formula	space group	theory	AU
CsSH	P21/m	ML-r2SCAN+rVV10	1.13
Mn2Au8In intermetallic	C2/m	ML-r2SCAN	1.45